Learned estimates of DFT results for possibly hypothetical materials (not calculations):

Compound & Space group & System & Functional & Remark & Result \\
\hline
CuVS4 & P2_1/c, no. 14 & - & ML-r2SCAN meta-GGA & - & bulk modulus 57 GPa \\
amorphous Fe67Sr28Y5 oxide & - & - & ML-r²SCAN+rVV10 & a learned potential made the glass & formation energy -2.49 eV/atom \\
Cs2Mo2O7 & P-1 & Cs migration by the vacancy mechanism, charge: 1, path: the easiest & ML-HSE06 on a learned potential's paths & - & migration barrier 0.56 eV \\
Sc2PdSn2 & Immm & - & ML-r2SCAN meta-GGA & - & predicted band gap 0.00 eV \\